Estimated by a model fitted to DFT

{"compound": "wurtzite GaN", "system": "nearest-neighbor pair of a N interstitial and a C interstitial", "method": "estimated HSE06", "binding energy (positive if they attract) (between neutral defects) [eV]": 2.25}
{"compound": "zinc-blende GaAs", "system": "first-neighbour pair formed by N occupying one As site and W substituting for Ga", "method": "ML-HSE06", "binding energy of the pair in charge state 0 [eV]": 0.54}
{"compound": "alpha-quartz GeO2", "space_group": "P3121", "system": "complex of a C_O substitution and Zn replacing a Ge atom", "method": "surrogate HSE06", "complex binding energy, C_O(+3) + Zn_Ge(+1) → C_O–Zn_Ge(+4) [eV]": 6.24}
{"compound": "theta-Al2O3", "system": "V_Al-V_Al complex", "method": "surrogate HSE06", "remark": "shallow levels aren't counted", "transition level below conduction band (-2/-3) [eV]": 4.26}